Estimated by a model fitted to DFT

| Compound | Symmetry | Case | Functional | Remark | Result |
|---|---|---|---|---|---|
| α-quartz germanium dioxide | - | Cr$_{\mathrm{i}}$-K$_{\mathrm{i}}$ pair | estimated HSE06 hybrid DFT | shallow levels aren't counted | E(+3/+2) - E$_{VBM}$ 2.41 eV |
| zinc blende SiGe | F-43m, #216 | P$_{\mathrm{Si}}$-Si$_{\mathrm{i}}$ pair, ordered alloy | ML-estimated HSE06 hybrid DFT | shallow levels aren't counted | E(+1/0) - E$_{VBM}$ 0.85 eV |